# Learned estimates of DFT results for real and hypothetical materials (not first-principles results)

When P4/nmm TaMoN(001) on I4/mcm BaTe2(112) is calculated with ML-r²SCAN+rVV10 with HSE06 band edges (remark: this method failed a lab check), the E_c − E_F at the interface is 0.47 eV.
When Al(001) on Ti2N(110) (anti-rutile structure) is calculated with ML-r²SCAN+rVV10 (remark: this method failed a lab check), the work of interfacial separation per unit area is 3.04 J m-2.
When Te(Se) in ScAgP₂Se₆ (space group P-31c, trigonal) is calculated with ML-HSE (remark: further charges may be stable), the (+1/0) CTL above the VBM is 0.11 eV.
When TaNi2Ga on Ge(110) is calculated with ML-r²SCAN with HSE06 band edges (remark: this method failed a lab check), the E_c − E_F at the interface is 0.48 eV.